formula  space group  theory  intrinsic resistivity at 300 K [μΩ cm]
cubic Al₂Ga₉HIr₂Au₆  Fm-3m  ML-GGA-PBEsol  27
tetragonal MgHf₂Mo  P4/mmm  ML-r²SCAN  29
orthorhombic Ta₄Ti₄NiB₃  Pmmm  ML-GGA-PBEsol  57
orthorhombic Nb₃Ru  Cmcm  ML-PBEsol with spin–orbit coupling  15
rhombohedral Sc₂CuZr₃  R-3m  ML-r²SCAN  77
cubic SrAuSi  P2₁3  ML-r²SCAN  67
hexagonal Er₂CTe  P6₃/mmc  ML-PBEsol with spin–orbit coupling  56
La4Ga  P-421c  ML-r²SCAN  287